tetragonal Ag$_{4}$B$_{2}$GaInTe$_{8}$ (No. 82) / ML-r2SCAN+rVV10 / max. phonon frequency: 523 cm^-1